Rough figures, taken from calculations and perturbed at random

MgO in Fm-3m, interstitial platinum diffusion, rock-salt, charge +2 | approximate r2SCAN | migration enthalpy (in all three dimensions) 1.06 eV
HfZrO4 in Pc, Mg on Hf's site next to N on O's site, an ordered alloy | approximate HSE06 (remark: the host may rearrange around Mg_Hf–N_O(0)) | binding energy (positive if they attract) (Mg_Hf(-2) + N_O(+2) → Mg_Hf–N_O(0)) 1.45 eV
rhombohedral LaAlO3, N on O's site next to Si on Al's site | approximate HSE06 | binding energy, neutral complex from neutral partners 4.07 eV
TaN, O atom at an interstitial site, WC-type | approximate r2SCAN (remark: In r2SCAN a form with the displaced host atom further from the guest, or the host further rearranged, lies up to 2.0 eV below the lowest compact form) | migration enthalpy (along [0 0 1]) 4.88 eV
zinc-blende GaAs, B interstitial, q = -1 | approximate HSE06 | migration barrier (in all three dimensions) 1 eV
wurtzite GaN, In_Ga substitutional defect directly beside a single Ga vacancy | approximate HSE06 (remark: In_Ga–v_Ga can rearrange into a lower defect) | pair binding energy (In_Ga(0) + v_Ga(-2) → In_Ga–v_Ga(-2)) -0.05 eV
zinc-blende ZnSe, Al occupying one Zn site and Li occupying one Zn site side by side | approximate HSE06 | neutral-state association energy 3.15 eV
HfO2 in Pca21, Mg on the Hf site paired with a Sc_Hf substitution | approximate HSE06 (remark: the host may rearrange around Mg_Hf–Sc_Hf(+1)) | E(+1/0) − E_VBM 0.27 eV
rutile TiO2 in P42/mnm, single O vacancy in the first coordination shell of the V_Ti defect | approximate HSE06 (remark: sensitive to the host's soft mode; the host may rearrange around v_O–v_Ti(0); the host may rearrange around v_Ti(0)) | neutral-state association energy 4.46 eV
beta-Ga2O3 in C2/m, Si on the Ga site beside S substituting for O | approximate HSE06 (remark: S_O–Si_Ga(+5) has rearranged away from the named sites; S_O–Si_Ga(+5) may not be converged; the host may rearrange around S_O–Si_Ga(+5)) | ε(+5/+3) referenced to the valence band edge 0.7 eV
beta-Si3N4, extra, interstitial hydrogen atom paired with a hydrogen atom at an interstitial site | approximate HSE06 | binding energy of the +2 complex -0.87 eV
GaSb, Mg_Ga–V_Ga complex with charge -4, zinc-blende | approximate r2SCAN (remark: The guest and the vacancy have formal charges of one sign, so they may repel, and be kept together only by the definition; In r2SCAN a form with the empty site further from the guest, or the host further rearranged, lies up to 0.1 eV below the lowest compact form; The r2SCAN search in 128 sites also met a path whose top is at only about 1.6 eV) | rate-limiting migration barrier (in all three dimensions) 2.15 eV